At the ML-r²SCAN level, non-crystalline 63.1GeO2-29.9SiO2-7Y2O3 (mol%) (remark: a learned potential made the glass) shows an estimated gap with tail states of 3.97 eV. At the ML-r²SCAN level, SrCoNi2 [R3] shows a bulk modulus of 80 GPa. According to ML-r2SCAN+rVV10 with HSE06 band edges, BaS(100)/CdTe(110) has a valence offset (film less substrate) of -0.91 eV. According to ML-r²SCAN, HgZn2S3 [Cc] has a bulk modulus of 72 GPa. At the ML-r²SCAN level, a-Ca58Zr31Mo11 (remark: a learned potential made the glass) shows a density of 2.98 g/cm³. According to ML-r2SCAN+U, Ga3(P2O7)2 [P2_1/c] has a formation energy of -2.31 eV/atom. According to ML-r²SCAN, Nb2Te2Se [P21/m] has a resistivity at 300 K of 244 μΩ cm. At the ML-r²SCAN level, a V2Ga5/AlP(001) Schottky contact shows an interface energy of 1.18 J/m².